Estimated by a model fitted to DFT

The Ga_O-Li_i pair in monoclinic ZrO2 was studied in ML-HSE06, where its pair binding energy (Ga_O(+3) + Li_i(+1) → Ga_O–Li_i(+4)) equals -0.1 eV.
Within ML-HSE06, a nearest-neighbor pair of an As atom occupying a Si site and an Ag_Si substitution in diamond cubic Si (space group Fd-3m) is found to have a binding energy of the complex formed via Ag_Si(0) + As_Si(+1) → Ag_Si–As_Si(+1) of 0.59 eV.
Within estimated HSE06, Bi migration by the interstitial mechanism in MgO (space group Fm-3m) (rock-salt, charge +1) is found to have a long-range migration barrier of 1.06 eV.
Within surrogate HSE06, N on O's site next to interstitial Li in HfZrO4 (space group Pc) (an ordered alloy) is found to have a binding energy at E_F = the host's own trapped hole's level of -0.54 eV.
Within ML-estimated HSE06, Si in place of one O atom beside a Ca_Hf substitution in monoclinic HfO2 (space group P21/c) is found to have an energy lowering upon pairing, Ca_Hf(-2) + Si_O(+6) → Ca_Hf–Si_O(+4) of 3.45 eV.
The 1NN complex of Cr at an interstitial site with Sn at a site normally held by Ga in wurtzite GaN was studied in ML-estimated HSE06, where its pair binding energy at total charge +1 equals 0.15 eV.
Within surrogate HSE06, a Ga atom occupying a Ge site paired with Zn replacing a Ge atom in germanium is found to have a binding energy in the neutral charge state of -0.11 eV.
Within ML-predicted r2SCAN, diffusing Cr interstitials [+2] in SiC (4H) is found to have an activation energy for migration of 3.1 eV.
Within ML-estimated HSE06, a nearest-neighbor pair of a zinc atom occupying an aluminum site and tellurium at an oxygen site in α-Al2O3 is found to have a binding energy, neutral complex from neutral partners of 2.22 eV.
Zr on the La sublattice immediately neighbouring Mg at a site normally held by La in rhombohedral LaAlO3 was studied in estimated HSE06, where its binding energy when E_F lies at the valence band's top equals 0.13 eV.
The F_i defect and the Ga-on-As substitution on neighbouring sites in cubic BAs was studied in ML-HSE06 (remark: shallow levels aren't counted), where its -1/-2 level relative to the VBM equals 1.63 eV.
Mobile interstitial P in charge state -1 in AlAs (space group F-43m) (zinc-blende) was studied in ML-r2SCAN, where its migration enthalpy equals 1.02 eV.
Se on O's site next to Sn on Si's site in α-quartz SiO2 was studied in surrogate HSE06, where its binding energy (Fermi level at the conduction band's bottom) equals 0.78 eV.
Within surrogate HSE06, Mg occupying one Al site directly beside Na substituting for Al in wurtzite AlN (remark: shallow levels aren't counted) is found to have a position of the 0/-1 level above the VBM of 1 eV.
Within ML-estimated r²SCAN, interstitial vanadium diffusion in trigonal GeO2 (space group P3_121) (α-quartz, neutral charge state) is found to have a migration barrier of 0.55 eV.
Substitutional lithium on the silicon sublattice beside hafnium at a silicon site in orthorhombic Si2N2O was studied in ML-HSE06 (remark: shallow levels aren't counted), where its transition level above valence band (0/-1) equals 1.26 eV.
Migration of interstitial As in BeO (space group P63mc) (wurtzite, charge -1) was studied in ML-r2SCAN, where its migration energy equals 1.23 eV.
Substitutional Br on the N sublattice next to substitutional Sc on the Si sublattice in β-Si3N4 was studied in ML-HSE06, where its binding energy at E_F = mid-gap equals 1.74 eV.
Zr_i^+2 in bixbyite In2O3 was studied in ML-estimated r2SCAN, where its hopping barrier for long-range diffusion equals 1.84 eV.
Within ML-HSE06, an extra F atom between lattice sites adjacent to the Ti_Ga substitutional defect in zinc-blende GaAs (remark: shallow levels aren't counted) is found to have a ε(0/-1) − E_V of 1.05 eV.
Within ML-predicted HSE06, As(Zn) diffusing via V(Zn), q = -2 in ZnSe (zinc-blende) is found to have a migration barrier of 1.81 eV.
A Te atom occupying a C site next to a C vacancy in C (space group Fd-3m) was studied in estimated HSE06, where its binding energy in the neutral charge state equals 11.66 eV.
Within ML-predicted HSE06, the 1NN complex of the Cd-on-In substitution with substitutional Sn on the Ga site in crystalline InGaZnO4, with Ga and Zn ordered in rows is found to have a stabilization energy of the pair in Cd_In(-1) + Sn_Ga(+1) → Cd_In–Sn_Ga(0) of 0.35 eV.
Within ML-predicted r2SCAN, Ti_i carrying total charge +1 in GaSb (space group F-43m) (zinc-blende) is found to have an activation energy for migration of 1.34 eV.